Estimated by a model fitted to DFT

## film of YCu5(10-10) on ScSi(111)
ML-predicted r2SCAN+rVV10 results
work of separation: 2.6 J/m²

## film of Nb3Si2(110) on Ag(100)
ML-predicted r2SCAN+rVV10 results
work of separation: 2.69 J/m²

## I4/mmm MoSi2(110) on P-6m2 WC(10-11)
ML-predicted r2SCAN+rVV10 results
work of separation: 4.54 J/m²

## film of Bi2Se3(0001) on ThS2(001)
ML-predicted r2SCAN+rVV10 results
work of separation: 0.53 J/m²

## film of WSi2(001) on Pt(100)
ML-predicted r2SCAN+rVV10 results
work of separation: 5.36 J/m²

## film of TiIr3(100) on Ru2Si(001)
ML-predicted r2SCAN+rVV10 results
work of separation: 4.86 J/m²

## film of NbTe4(100) on MoC(11-20)
ML-predicted r2SCAN+rVV10 results
work of separation: 1.45 J/m²

## P6/mmm YCu5(11-21) on C2/c Cu6Sn5(110)
ML-predicted r2SCAN+rVV10 results
work of separation: 2.54 J/m²

## film of Zr(10-11) on Ni3N(11-21)
ML-predicted r2SCAN+rVV10 results
work of separation: 5.4 J/m²

## film of PdGa(100) on Mo2GaC(0001)
ML-predicted r2SCAN+rVV10 results
work of separation: 3.79 J/m²

## film of CoAl(110) on NdOBr(001)
ML-predicted r2SCAN+rVV10 results
remark: this method failed a lab check: work of separation
work of separation: 0.32 J/m²

## film of KLaTe2(10-14) on BaAgSb(10-10)
ML-predicted r2SCAN+rVV10 results
work of separation: 0.7 J/m²

## film of FeAs2(101) on CsCl(100)
ML-predicted r2SCAN+rVV10 results
work of separation: 0.49 J/m²

## film of LuNiSb(100) on LaOF(001)
ML-predicted r2SCAN+rVV10 results
work of separation: 1.32 J/m²

## film of Ni3Si(100) on YCo5(0001)
ML-predicted r2SCAN+rVV10 results
work of separation: 4.43 J/m²

## film of LuS(100) on Zn(0001)
ML-predicted r2SCAN+rVV10 results
work of separation: 1.31 J/m²

## film of ZrB12(111) on Ti2GaN(0001)
ML-predicted r2SCAN+rVV10 results
work of separation: 8.41 J/m²

## film of Ag3PO4(110) on GaSb(110)
ML-predicted r2SCAN+rVV10 results
work of separation: 0.96 J/m²

## film of Cu(100) on PtAl(100)
ML-predicted r2SCAN+rVV10 results
work of separation: 3.16 J/m²

## R-3m NaYS2(0001) on Fm-3m K2PtCl6(110)
ML-predicted r2SCAN+rVV10 results
work of separation: 0.39 J/m²

## film of Nb6C5(021) on ScSi(010)
ML-predicted r2SCAN+rVV10 results
work of separation: 2.57 J/m²

## P212121 ZnO2H2(001) on Pm-3m CsPbF3(110)
ML-predicted r2SCAN+rVV10 results
work of separation: 0.59 J/m²

## film of ZrMo2(111) on Si(100)
ML-predicted r2SCAN+rVV10 results
remark: this method failed a lab check: work of separation
work of separation: 4.37 J/m²

## film of CuPN2(110) on Er2O2Se(0001)
ML-predicted r2SCAN+rVV10 results
work of separation: 1.63 J/m²